Machine-learning estimates for materials that may not exist.

Compound & Symmetry & System & Functional & Isochoric volumetric heat capacity [MJ/(m³ K)] \\
\hline
GePO3F & P21/c & T = 300 K & ML-r²SCAN & 2.00 \\